Estimates from a network trained on simulations for real and hypothetical materials (not simulated directly).

When (NS2)(AsF6) (space group No. 12) is calculated with ML-r²SCAN+rVV10, the estimated Eg is 2.59 eV. When yttrium manganese nitride (YMnN2) (space group No. 166) is calculated with ML-DFT (r2SCAN), the estimated Eg is 0.00 eV. When cadmium cobalt sulfide (CdCo3S4) (space group No. 177) is calculated with ML-TASK, the estimated Eg is 0.76 eV. We ran ML-DFT (r2SCAN) on Ra2Ga4Sb3AsO14 (space group P1) and found that its estimated Eg is 2.91 eV.